1. Ru₃N (space group Pmma): ML-DFT-r2SCAN shear modulus G 183 GPa